Compound & Symmetry & Method & Δn at 589 nm \\
\hline
monoclinic Sn$_{4}$Cr$_{3}$Sr$_{2}$Sb$_{2}$O$_{18}$ & No. 13 & ML-r2SCAN+U shifted to the HSE06 gap & 0.06 \\
tetragonal CdCu$_{2}$O$_{4}$ & No. 141 & ML-r2SCAN shifted to the HSE06 gap & 0.8 \\
triclinic LiCl$_{2}$Br & No. 1 & ML-r2SCAN+rVV10 shifted to the HSE06 gap & 1.2 \\
orthorhombic Zn$_{3}$Mg$_{3}$Lu$_{4}$O$_{12}$ & No. 31 & ML-r2SCAN shifted to the HSE06 gap & 0.018 \\
Rb3TlSe10 & P-1 & ML-r2SCAN+rVV10 shifted to the HSE06 gap & 0.9 \\
triclinic Nb$_{4}$MnO$_{12}$ & No. 2 & ML-r2SCAN+U shifted to the HSE06 gap & 0.12 \\
orthorhombic BiSr$_{3}$As$_{3}$ & No. 62 & ML-r2SCAN+rVV10 shifted to the HSE06 gap & 0.6 \\
orthorhombic MnAs$_{2}$P$_{2}$O$_{11}$ & No. 67 & ML-r2SCAN+U shifted to the HSE06 gap & 0.08 \\
C20H18Tc & I4122 & ML-r2SCAN+rVV10 shifted to the HSE06 gap & 0.05 \\
monoclinic Mn$_{6}$BaO$_{12}$ & No. 12 & ML-r2SCAN+U shifted to the HSE06 gap & 0.5 \\
trigonal Be$_{4}$ZnTe$_{5}$ & No. 144 & ML-r2SCAN shifted to the HSE06 gap & 0.018 \\
rhombohedral MgGeB$_{2}$O$_{6}$ & No. 148 & ML-r2SCAN shifted to the HSE06 gap & 0.08 \\